Machine-learning estimates for materials that may not exist (not calculations).

ML-r²SCAN run on LiGeTaTcO6 in F-43m, (110) facet finished: ionization energy = 5.1 eV
ML-r2SCAN+rVV10 run on a-SiO2–HfO2–La2O3–TiO2 (39.8 mol% SiO2, 34.1 mol% HfO2, 13.6 mol% La2O3, 12.5 mol% TiO2) (remark: a learned potential made the glass) finished: density ρ = 5.6 g/cc
ML-r²SCAN run on Ca2Pt2Ni15 in R-3m, neutral Ca monovacancy (VCa), Ca-rich chemical potentials finished: E_form = 3.8 eV
ML-r²SCAN run on YCoPt5Sn in P4/mmm finished: bulk modulus B = 185 GPa
ML-r2SCAN+rVV10 run on a-ZnO–SiO2 (62 mol% ZnO, 38 mol% SiO2) (remark: a learned potential made the glass) finished: modulus of elasticity = 79 GPa
ML-r²SCAN run on Hf24ZnGe15 in Imm2 finished: formation energy = -0.7 eV/atom
ML-r2SCAN+rVV10 run on GaCrTe3 in R-3 finished: bulk modulus B = 33 GPa
ML-HSE06 with spin-orbit coupling where it matters, averaged at 300 K, over all directions run on RbRh5S8 in C2/m finished: average effective mass of holes with the HSE06 hybrid functional = 1.4 mₑ
ML-HSE06 run on TlSc5Te8 in C2/m finished: formation energy = -1.3 eV/atom
ML-PBEsol run on Sm3Co16Si9Ge3 in I4mm finished: bulk modulus B = 185 GPa
ML-r2SCAN+rVV10 with HSE06 band edges run on monolayer phosphorene on a Ga(010) electrode (remark: this method failed a lab check) finished: ΦBn = 0.6 eV
ML-r2SCAN+rVV10 with HSE06 band edges run on monolayer PdSe2 on a graphite electrode (remark: this method failed a lab check) finished: ΦBn = 1.0 eV